Estimated by a model fitted to DFT

## rock-salt MgO, Ga on Mg's site next to P on O's site
surrogate HSE06 results
binding energy associated with Ga_Mg(+1) + P_O(-1) → Ga_Mg–P_O(0): 1.43 eV

## β-Ga2O3, Be in place of one Ga atom next to Mo in place of one Ga atom
ML-HSE06 results
charge-conserving binding energy for Be_Ga(-1) + Mo_Ga(+3) → Be_Ga–Mo_Ga(+2): 1.4 eV

## hexagonal La2O3, Sc on La's site next to interstitial Ni
estimated HSE06 results
binding energy (positive if they attract) (Fermi level at mid-gap): 0.5 eV

## wurtzite GaN, one Y atom in place of a host Ga atom immediately neighbouring substitutional Fe on the Ga site
ML-HSE06 results
neutral complex dissociation energy: 0.07 eV

## tetragonal GeO2, C on O's site next to Mo on Ge's site
surrogate HSE06 results
energy gain upon C_O(0) + Mo_Ge(+1) → C_O–Mo_Ge(+1): 1.7 eV

## 4H-SiC, nearest-neighbour configuration of Zn on the Si sublattice and one B atom in place of a host C atom
ML-estimated HSE06 results
binding energy for all-neutral constituents: 1.46 eV

## low quartz (SiO2), nearest-neighbor pair of sulfur in place of one oxygen atom and copper at a silicon site
estimated HSE06 results
fixed-charge binding energy for Cu_Si(+1) + S_O(+2) → Cu_Si–S_O(+3): 6.99 eV

## monoclinic HfO2, C at a site normally held by O in the first coordination shell of the Fe-on-Hf substitution
estimated HSE06 results
binding energy of the +2 complex: 2.84 eV

## baddeleyite (ZrO2), N_O substitution next to a Na_Zr substitution
surrogate HSE06 results
Fermi-level-dependent binding energy at the host's own trapped hole's level: 1.9 eV

## zircon, ZrSiO4, nearest-neighbour pair of Ti at a site normally held by Zr and substitutional Cl on the O site
estimated HSE06 results
binding energy of the complex formed via Cl_O(-1) + Ti_Zr(-2) → Cl_O–Ti_Zr(-3): 0.2 eV

## fluorite CaF2, C occupying one F site immediately neighbouring substitutional O on the F site
ML-predicted HSE06 results
binding energy (positive if they attract) (C_F(-1) + O_F(-1) → C_F–O_F(-2)): -0.01 eV

## Hf0.5Zr0.5O2 in hafnia's polar orthorhombic form, with Hf and Zr in alternate (001) planes, Cu occupying one Hf site directly beside a single Mn atom replacing Zr
estimated HSE06 results
complex binding energy for total charge +1: 0.69 eV

## 2H-MoS2 in P63/mmc, substitutional Zr on the Mo site and one Zr atom in place of a host Mo atom side by side
estimated HSE06 results
charge-neutral pair binding energy: -0.42 eV

## diamond-cubic Ge in Fd-3m, C atom at an interstitial site beside Pd at a Ge site
ML-estimated HSE06 results
binding energy in the neutral charge state: 1.35 eV

## zinc-blende SiGe in F-43m, Ag_Si-H_i complex, an ordered alloy
surrogate HSE06 results
binding energy with pair and constituents neutral: 1.35 eV

## diamond (C), Bi on C's site next to P on C's site
ML-HSE06 results
energy gain upon Bi_C(-1) + P_C(+1) → Bi_C–P_C(0): 0.49 eV

## zinc-blende CdTe in F-43m, vacancy of Cd next to interstitial Cr
ML-estimated HSE06 results
binding energy when E_F lies at the conduction band's bottom: 0.5 eV

## wurtzite ZnO, first-neighbour pair formed by the Zn_i defect and one I atom in place of a host O atom
estimated HSE06 results
binding energy (positive if they attract) (between neutral defects): -0.53 eV

## wurtzite AlN in P63mc, Ti on the Al site next to a K_i interstitial
estimated HSE06 results
pair binding energy (Ti_Al(-1) + K_i(+1) → Ti_Al–K_i(0)): 1.16 eV

## alpha-Al2O3 in R-3c, Cd on Al's site next to Cl on O's site
ML-HSE06 results
binding energy evaluated at the conduction band's bottom: 0.35 eV

## InGaZnO4 in P2/m, Se-on-O substitution as a nearest neighbour of one Mn atom in an interstitial position, an ordered alloy
estimated HSE06 results
complex binding energy for total charge +1: 0.24 eV

## zinc-blende GaP, Cd on Ga's site next to interstitial Cl
estimated HSE06 results
charge-neutral pair binding energy: 1.71 eV

## β-Si3N4, 1NN complex of O on the N sublattice with Li substituting for Si
estimated HSE06 results
stabilization energy of the pair in Li_Si(0) + O_N(+1) → Li_Si–O_N(+1): 1.59 eV

## rutile TiO2, Ca substituting for Ti and Mo at a site normally held by Ti side by side
ML-predicted HSE06 results
binding energy for all-neutral constituents: 4.49 eV

## cubic Y2O3 in Ia-3, extra F atom between lattice sites immediately neighbouring one Cu atom in an interstitial position
ML-HSE06 results
association energy for Cu_i(+2) + F_i(0) → Cu_i–F_i(+2): 0.57 eV

## cubic Sc2O3 in Ia-3, complex of a Ti_Sc substitution and Zr replacing a Sc atom
surrogate HSE06 results
energy released by the reaction Ti_Sc(0) + Zr_Sc(+1) → Ti_Sc–Zr_Sc(+1): 0.09 eV

## HfSiO4 in I41/amd, nearest-neighbour configuration of a single W atom replacing Hf and Zr substituting for Hf
ML-HSE06 results
binding energy (positive if they attract) (between neutral defects): 0 eV

## litharge-type SnO, B at a Sn site next to substitutional In on the Sn sublattice
ML-HSE06 results
defect-pair binding energy for B_Sn(+1) + In_Sn(-1) → B_Sn–In_Sn(0): 0.39 eV

## CuAu-I ordered InGaAs2 in P-4m2, nearest-neighbor pair of an O_i interstitial and C on the As site, an ordered alloy
ML-HSE06 results
binding energy (positive if they attract) (between neutral defects): 0.55 eV

## rhombohedral LaAlO3 in R-3c, complex of W replacing an Al atom and W in place of one Al atom
ML-predicted HSE06 results
defect-pair binding energy for W_Al(+1) + W_Al(+2) → W_Al–W_Al(+3): 0.11 eV

## bixbyite In2O3, extra Ni atom between lattice sites directly beside interstitial F
estimated HSE06 results
pair binding energy for a Fermi level at mid-gap: 0.99 eV

## zinc-blende GaAs, Li_Ga-O_i pair
ML-predicted HSE06 results
binding energy (positive if they attract) (Fermi level at mid-gap): 0.33 eV